This document contains no calculations or measurements, only machine-learned estimates of what each named method would give. Some random noise has been added.

Checked the ML-HSE06 binding energy (positive if they attract) (between neutral defects) for Sb on S's site next to Sn on Zn's site in zinc-blende ZnS (F-43m) and got 3.72 eV.
Question: For antimony on the Si sublattice at the interface that Si(110) forms with ZrW2 (relaxed from COD 1540828) (remark: an idealized interface), what is the interfacial segregation energy in ML-r²SCAN? Answer: -0.9 eV.
ML-HSE06 E_b for neutral pair from neutral constituents (positive = bound) for As substituting for Ti neighboring an interstitial Cu atom in rutile TiO2: 0.28 eV.
Within ML-HSE06, the pairing energy (isolated defects minus complex) for neutral defects for Br_Si-Nb_i in zinc blende SiGe (ordered arrangement of the alloy atoms) comes to 1.65 eV.
The ML-HSE06 result for the complex binding energy (neutral defects, > 0 is attractive) of the (V_In + Ag_i) complex in CuAu-I ordered In0.5Ga0.5As (compositionally ordered alloy) is 2.4 eV.
In this work, the binding energy (positive if they attract) (between neutral defects) for a lithium–zinc defect pair (Liᵢ–Znᵢ) in cubic BAs (F-43m) at the ML-HSE06 level is 0.74 eV.
Going by ML-HSE06, the binding energy of the complex for neutral defects (positive means attraction) for ruthenium substituting for germanium complexed with tin substituting for silicon in zinc-blende SiGe (ordered alloy phase) should be about 0.15 eV.
ML-HSE06 | a single Te2ZnV defect in silicon-I | total association energy (energy released when the vacancy and all dopants come together, all species neutral) | 7.5 eV
We consider interstitial zinc added to a vacancy with two P on neighbouring lattice sites in α-germanium, for which the ML-HSE06 trap binding energy (last interstitial only, all species neutral, positive if trapped) is about 4.7 eV.
System: Ta(110) bonded to HfC(001) with fluorine at a dose of 1.0e15 cm^-2 in between (remark: not checked against measurements); functional: ML-r²SCAN; interfacial work of separation (both surfaces relaxed, impurity retained by the one that binds it more strongly): 0.3 J/m^2.
Checked the ML-r²SCAN energy of segregation (dopant at the optimal interface site minus dopant in the semiconductor) for indium occupying one Si site where Cd (hcp) meets Si(111) (remark: an idealized interface) and got -1.17 eV.
